Estimates for ideal, clean interfaces

Within ML-r2SCAN+rVV10, a TbHg(100) [Pm-3m]/ZrN(100) [Fm-3m] stack is found to have a separation work of 2.3 J m⁻².
Within ML-r2SCAN+rVV10, P63/mmc TaS2(0001) on R-3m Sb(0001) is found to have a separation work of 0.43 J m⁻².